Surrogate-model predictions

monoclinic HfO2, Ca occupying one Hf site and one Ag atom in place of a host Hf atom on neighbouring sites
functional: ML-predicted HSE06
binding energy (positive if they attract) (Ag_Hf(0) + Ca_Hf(0) → Ag_Hf–Ca_Hf(0)): 0.95 eV